| Compound | Symmetry | Case | Theory | Remark | ε(0/-) − Ev [eV] |
|---|---|---|---|---|---|
| chalcopyrite BeGeN2 | - | Li_Be center | ML-r2SCAN with HSE06 band edges | further charges may be stable | 0.74 |
| tetragonal Ga2NaAsSe2 | No. 119 | V_Se center | ML-DFT-HSE06 | further charges may be stable | 1.39 |
| cubic aluminum nitride | No. 225 | Ni_Al center | ML-DFT-HSE06 | further charges may be stable | 0.92 |
| Sr2SiO4 | P21/c | Li on Sr's site | ML-DFT-HSE06 | further charges may be stable | 0.80 |
| triclinic As4P7 | No. 2 | P_As center | ML-DD-RSH-CAM | further charges may be stable | 1.54 |
| monoclinic zinc diarsenide | - | Sc_As center | ML-r2SCAN with HSE06 band edges | further charges may be stable | 0.44 |
| YBa3N3 | P63/mmc | Zr on Y's site | ML-DFT-HSE06 | further charges may be stable | 1.56 |
| trigonal Li6SbTe2 | No. 164 | Li_Te center | ML-r2SCAN+rVV10 with HSE06 band edges | further charges may be stable | 0.98 |
| orthorhombic MnBi2KTe4 | No. 36 | V_K center | ML-DD-RSH-CAM | further charges may be stable | 0.02 |
| LaOCl | Pmmn | N on O's site | ML-DFT-HSE06 | further charges may be stable | 2.19 |
| monoclinic Sn3Zr2Ge3Te16 | No. 4 | Al_Sn center | ML-DFT-HSE06 | further charges may be stable | 0.06 |
| tetragonal BaGe2As2 | No. 105 | O_As center | ML-r2SCAN+rVV10 with HSE06 band edges | further charges may be stable | 0.31 |
| Al4Zn11Cd3Se18S | R3m | S on Zn's site | ML-DFT-HSE06 | further charges may be stable | 1.28 |
| orthorhombic Mn2CuSrO5 | No. 19 | O_i center | ML-r2SCAN with HSE06 band edges | further charges may be stable | 1.57 |
| tetragonal CuNbBe15SbO21 | No. 113 | Li_Be center | ML-DD-RSH-CAM | further charges may be stable | 2.28 |
| tetragonal Ca4Sb2O | No. 139 | Li_Ca center | ML-DFT-HSE06 | further charges may be stable | 0.00 |
| rhombohedral ordered ZnSe0.25S0.75 | No. 160 | Li_Zn center | ML-DFT-HSE06 | further charges may be stable | 0.10 |
| orthorhombic EuC2O4 | No. 53 | V_C center | ML-DFT-HSE06 | further charges may be stable | 1.21 |
| orthorhombic ordered Mg0.5Zn0.5S | No. 26 | Li_Mg center | ML-r2SCAN with HSE06 band edges | further charges may be stable | 0.85 |
| wurtzite-stannite copper zinc silicon sulfide | - | V_Cu center | ML-DFT-HSE06 | further charges may be stable | 0.11 |
| orthorhombic iron disilicide | No. 64 | C_Si center | ML-r2SCAN with HSE06 band edges | further charges may be stable | 1.29 |
| tetragonal MgCa3S4 | No. 123 | Br_S center | ML-r2SCAN+rVV10 with HSE06 band edges | further charges may be stable | 3.71 |
| monoclinic GeSeS | No. 14 | N_Se center | ML-DFT-HSE06 | further charges may be stable | 0.98 |
| rhombohedral Ga4CdP4S | No. 160 | V_Ga center | ML-r2SCAN with HSE06 band edges | further charges may be stable | 0.53 |
| orthorhombic HgAgTeCl | No. 51 | Ag_Hg center | ML-DFT-HSE06 | further charges may be stable | 0.37 |
| orthorhombic BiSrO2Br | No. 63 | Ni_Bi center | ML-r2SCAN with HSE06 band edges | further charges may be stable | 1.64 |
| tetragonal SnMnTl2Se4 | No. 121 | Sn_Se center | ML-DFT-HSE06 | further charges may be stable | 0.91 |
| tetragonal sodium niobate | No. 87 | Sc_O center | ML-DFT-HSE06 | further charges may be stable | 4.46 |
| monoclinic Rb2Bi2Se3O9F2 | No. 8 | C_O center | ML-r2SCAN with HSE06 band edges | further charges may be stable | 2.72 |
| orthorhombic gallium arsenate | No. 63 | Sr_Ga center | ML-r2SCAN+rVV10 with HSE06 band edges | further charges may be stable | 1.37 |
| AlF3 | Cmcm | O on F's site | ML-DD-RSH-CAM | further charges may be stable | 8.01 |
| orthorhombic InHg2AgS4 | No. 31 | In_S center | ML-r2SCAN with HSE06 band edges | further charges may be stable | 1.16 |